Calculated results with some random noise added

approximate HSE06 predicts that a nearest-neighbor pair of the hafnium vacancy and niobium replacing a hafnium atom in monoclinic HfO2 (remark: Nb_Hf–v_Hf can rearrange into a lower defect; v_Hf(-4) may not be converged) has an energy gain upon Nb_Hf(+1) + v_Hf(-4) → Nb_Hf–v_Hf(-3) of 1.27 eV.
approximate HSE06 predicts that Cl in place of one C atom paired with Ga at a Si site in 4H-SiC has an energy of the 0/-1 transition above the valence band top of 2.78 eV.
approximate HSE06 predicts that the O_N-O_N pair in bulk hexagonal BN has a binding energy of the +2 complex of -1.61 eV.